Estimates from a network trained on simulations for known or invented materials (not first-principles results).

Crystal & Theory & Remark & Predicted Tauc gap [eV] \\
\hline
amorphous 64.9TiO$_2$-18.9Nb$_2$O$_5$-16.2Ga$_2$O$_3$ (mol%) & ML-r2SCAN with HSE06's shift & a learned potential made the glass; this method failed a lab check & 4.15 \\
amorphous Sb$_{28}$Si$_{31}$S$_{41}$ & ML-r2SCAN with HSE06's shift & a learned potential made the glass; this method failed a lab check & 1.11 \\
amorphous 81SiO$_2$-19Ta$_2$O$_5$ (mol%) & ML-r2SCAN with HSE06's shift & a learned potential made the glass; this method failed a lab check & 5.32 \\
amorphous Ti62Ta17Sc12Zr9 oxide & ML-r2SCAN with HSE06's shift & a learned potential made the glass; this method failed a lab check & 4.17 \\